According to ML-r2SCAN, Sr5GeP2 (P63/mmc, No. 194) has a reflectance at a wavelength of 550 nm of 33.4 %.